Estimates, from a fitted model

# ML-estimated high-frequency dielectric constant; ML-estimated band-gap energy [electronvolts]; ML-estimated thermal conductivity [W/(cm K)]
K2AsI5O15 3.76 3.70 0.0090
GaCBr2O 3.17 3.92 0.0181
Cr4Cd3HgS10 7.6 1.47 0.0199
Co3Ru2O7 8.7 0.89 0.066
MnBi0.15Sb1.85Te4 30.1 0.18 0.0111
TlTaO3 6.2 2.57 0.0376
ScCoO3 6.1 1.72 0.073
GdHo3S6 6.8 2.05 0.0143
Y2AlH9 5.3 3.29 0.0409
Pr3Cr3WO12 4.94 2.20 0.0224
Al0.75In0.25N [P63mc] 4.59 3.95 0.213
CsMgSb 7.2 1.02 0.0225
Eu5Ge3O12 [Pmc21] 3.62 2.74 0.0322
Sr2Fe12Mg2O22 4.83 1.98 0.0484
Na3Si2Sb2NO12 2.68 4.20 0.0181
Ni0.56Cu0.44Al2O4 3.34 2.78 0.062
GaSbO3 4.12 3.49 0.053
Ag5AsTeO4 6.4 1.54 0.00457
Pr2Gd4Si4O17 3.50 6.39 0.0226
Tl2In2Bi2Se7 13.3 0.72 0.00449
Al2FeS4 5.9 1.93 0.0280
Cs2Sn3ZnS8 4.51 2.77 0.0075
Sm2NiO4 4.67 3.40 0.0297
Al2Ba2O5 3.13 5.45 0.0242
F7Ga3 2.31 5.86 0.0339
P2S6Sr 4.61 3.32 0.0156
monoclinic In0.7Ga0.3AgS2 [C2/c, monoclinic] 5.9 2.12 0.0076
SbP 23.7 0.82 0.092
LiCoBr3 3.49 3.29 0.0137
PrMo2O9 3.93 2.93 0.0185
RbCuF3 2.64 3.24 0.0203
orthorhombic CsFeO2 [I222, orthorhombic] 3.69 3.04 0.0295